Surrogate-model predictions

Formula	Theory	Remark	W_sep [J m⁻²]
Hf3Si2(111)/AlN(10-10)	ML-r²SCAN+rVV10	this method failed a lab check: work of separation	2.79
β-Co(111)/cubic BN(111)A	ML-r²SCAN+rVV10	this method failed a lab check: work of separation	3.77
BaSnO3(100)/Bi2Se3(0001)	ML-r²SCAN+rVV10	-	0.35
PtCoO2(0001)/CaTiO3(100)	ML-r²SCAN+rVV10	this method failed a lab check: work of separation	2.42
CaAg(111)/MnAl(001)	ML-r²SCAN+rVV10	-	2.09
YNiBi(110)/PbSe(100)	ML-r²SCAN+rVV10	-	1.13
Pm-3m Sc3InN(100) on P4/nmm PaAs2(001)	ML-r²SCAN+rVV10	-	1.89
TiRu(111)/TiW(111) [bcc (111)]	ML-r²SCAN+rVV10	-	6.88
TmIn3(110)/PtO2(110)	ML-r²SCAN+rVV10	this method failed a lab check: work of separation	3.9
I4/mmm SrGa4(112) on Fm-3m NdTe(100)	ML-r²SCAN+rVV10	-	1.18
Im-3m Ta(110) on P63/mmc Be(0001)	ML-r²SCAN+rVV10	-	4.3
Pd4Se(100)/ZrTe3(001)	ML-r²SCAN+rVV10	-	1.69
Sr3SnO(100)/HoS(100)	ML-r²SCAN+rVV10	-	1.04
C2/m Ni3Sn4(100) on P63/mmc AlTi4N3(0001)	ML-r²SCAN+rVV10	-	4.02
As(0001)/GaP(111)B	ML-r²SCAN+rVV10	this method failed a lab check: work of separation	0.6
LaPd3(100)/WB(001)	ML-r²SCAN+rVV10	-	3.5
WC(10-10)/Pt2Te3(0001)	ML-r²SCAN+rVV10	-	0.94
Sb(0001) in contact with MgWO4(010)	ML-r²SCAN+rVV10	this method failed a lab check: a work of adhesion's change between two substrates	0.31
CaMg2As2(10-11)/Mg2Si(111)	ML-r²SCAN+rVV10	-	1.03
LaBi(100)/Ti2O(0001)	ML-r²SCAN+rVV10	-	2.1
ThN(100)/Cs(110)	ML-r²SCAN+rVV10	-	0.33
Mn2Au(001)/trigonal La2O3(0001)	ML-r²SCAN+rVV10	this method failed a lab check: work of separation	1.53
TbMg(110)/Ge4As2Te7(0001)	ML-r²SCAN+rVV10	this method failed a lab check: work of separation	1.73
I4/mmm MoSi2(001) on Pm-3m ThRh3(111)	ML-r²SCAN+rVV10	-	4.07